| Compound | Space group | Method | Remark | Minimum lattice thermal conductivity [W/(m K)] |
|---|---|---|---|---|
| Ba-Rh-Pt compound Ba₆Rh₂Pt | P3̄1m | ML-DFT (r2SCAN) | probably metallic, and in good metals electrons carry most of the heat | 0.218 |
| Ti-Nb-Sn-Ru compound TiNbSn₄Ru₆ | Cm | ML-DFT (r2SCAN) | probably metallic, and in good metals electrons carry most of the heat | 0.98 |
| Co₂CuGe₂ (cobalt copper germanide) | Pm | ML-DFT (r2SCAN) | probably metallic, and in good metals electrons carry most of the heat | 1.18 |
| Sr₃LaCoO₆ (strontium lanthanum cobalt oxide) | Cmcm | ML-r²SCAN+U | - | 1.13 |
| Y4PbSb2Se | P2/m | ML-r²SCAN+rVV10 | probably metallic, and in good metals electrons carry most of the heat | 0.546 |
| Sr₄Zr₄N₁₁ (strontium zirconium nitride) | P1 | ML-DFT (r2SCAN) | - | 1.09 |
| Mg-Pd-Ga-Sn compound Mg₂Pd₄GaSn | R3̄m | ML-DFT (r2SCAN) | probably metallic, and in good metals electrons carry most of the heat | 0.794 |
| La5Pb2Cl9 | P21212 | ML-DFT (r2SCAN) | - | 0.423 |
| rhombohedral DyOF | - | ML-DFT (r2SCAN) | - | 1.13 |
| Ta₂LiFeTi₂Zn₂ | P4̄m2 | ML-DFT (r2SCAN) | probably metallic, and in good metals electrons carry most of the heat | 0.91 |
| La₂ScCuSe₅ (lanthanum scandium copper selenide) | Pnma | ML-DFT (r2SCAN) | - | 0.611 |
| NdRh₃B₂ (neodymium rhodium boride) | P6/mmm | ML-DFT (r2SCAN) | probably metallic, and in good metals electrons carry most of the heat | 1.22 |
| Tc2MnGeO6 | R3 | ML-r²SCAN+U | - | 1.55 |
| Ca₇B₂ (calcium boride) | R3̄ | ML-DFT (r2SCAN) | probably metallic, and in good metals electrons carry most of the heat | 0.516 |
| NbAsS₅ | Cmme | ML-r²SCAN+rVV10 | - | 0.538 |
| La4MgAs6IrPd8 | P4/nmm | ML-DFT (r2SCAN) | probably metallic, and in good metals electrons carry most of the heat | 0.655 |
| Ca-Mg-Pt compound Ca₂Mg₃Pt₂ | Fm3̄m | ML-DFT (r2SCAN) | probably metallic, and in good metals electrons carry most of the heat | 0.594 |
| Mg₂Zn₄Si₃S₈O₄ | I4̄2m | ML-DFT (r2SCAN) | - | 1.00 |
| Zr₄TiSiO₈ | P6₃cm | ML-r²SCAN+U | - | 1.62 |
| Gd₂O₂Br | C2/m | ML-DFT (r2SCAN) | - | 0.623 |
| Fe₂₃H₂₈As₂O₅ | P1̄ | ML-r²SCAN+rVV10 | probably metallic, and in good metals electrons carry most of the heat | 1.34 |
| Bi2Cu2TiO4S2 | I4/mmm | ML-DFT (r2SCAN) | - | 0.98 |
| Mg₃SiPd₂Pt₆ | Pm | ML-DFT (r2SCAN) | probably metallic, and in good metals electrons carry most of the heat | 0.766 |
| La-Zr-Ir-Al compound LaZrIr₂Al | I4/mmm | ML-DFT (r2SCAN) | probably metallic, and in good metals electrons carry most of the heat | 0.491 |
| Ca₂MgInGa₄CoN | P3m1 | ML-DFT (r2SCAN) | probably metallic, and in good metals electrons carry most of the heat | 0.85 |
| Ni₃SnV₂(PO₄)₆ | Pmma | ML-r²SCAN+U | - | 1.63 |
| Zr-Ag-Al compound Zr₄AgAl₃ | Pmmm | ML-DFT (r2SCAN) | probably metallic, and in good metals electrons carry most of the heat | 0.85 |
| Ge₄P₂S₁₃ | P6̄ | ML-r²SCAN+U | - | 0.456 |
| MgCd₃Ag₄Sb₃PS₁₆ | P1̄ | ML-DFT (r2SCAN) | - | 0.496 |
| Ag₆SiO₄(TeO₄) | I4₁/amd | ML-DFT (r2SCAN) | probably metallic, and in good metals electrons carry most of the heat | 0.764 |
| C₇H₃Cl₂IrO₄ | P1̄ | ML-r²SCAN+rVV10 | - | 0.543 |
| La-Ti-Cu-Pd compound La₆Ti₃Cu₃Pd | C2/m | ML-DFT (r2SCAN) | probably metallic, and in good metals electrons carry most of the heat | 0.435 |